Calculated results with some random noise added

Be_i carrying total charge +2 in zinc-blende AlAs was studied in approximate HSE06, where its long-range migration barrier (in all three dimensions) equals 0.83 eV.